TiSnPoO6 in P1; ML-r²SCAN; orientation-averaged linear expansion coefficient α(300 K) 6.9 10⁻⁶/K
MgCu2Pd in Fm-3m; ML-r2SCAN, quasi-harmonic to first order; mean linear thermal expansion coefficient at 300 K from r2SCAN 16.7 10⁻⁶/K
pyrochlore Pr2Zr2O7; ML-r2SCAN, quasi-harmonic to first order; mean linear thermal expansion coefficient at 300 K from r2SCAN 10.5 10⁻⁶/K
MnO2 in Pnnm; ML-r2SCAN, quasi-harmonic to first order; mean linear thermal expansion coefficient at 300 K from r2SCAN 5.2 10⁻⁶/K